Within ML-r²SCAN, Sc8GeTe4Se3 (#166) is found to have an Im ε_inter at ħω = 2 eV of 7.8.

Ti4Ho8S15O5 (#36) was studied in ML-GW (G0W0@r2SCAN) (remark: 4f levels left out), where its predicted band gap with SOC equals 2.00 eV.